Bi on amorphous ZrO2 by ML-r²SCAN (remark: a learned potential made the glass; this method failed a lab check) -> gate electrode EWF 4.38 eV
Mn3Pt/a-HfO2 by ML-r²SCAN (remark: a learned potential made the glass; this method failed a lab check) -> gate electrode EWF 4.29 eV
Ti3Pd/a-HfO2 by ML-r²SCAN (remark: a learned potential made the glass; this method failed a lab check) -> gate electrode EWF 3.60 eV
CoTa/a-ZrO2 by ML-r²SCAN (remark: a learned potential made the glass; this method failed a lab check) -> gate electrode EWF 4.00 eV